Machine-learning estimates, not calculations

monoclinic HfO$_{2}$, nearest-neighbor As$_\text{O}$–Ni$_\text{i}$ pair
functional: ML-predicted HSE06
complex binding energy (isolated defects minus complex) for (As$_\text{O}$–Ni$_\text{i}$)$^{5+}$ formed from As$_\text{O}^{3+}$ + Ni$_\text{i}^{2+}$: -0.42 eV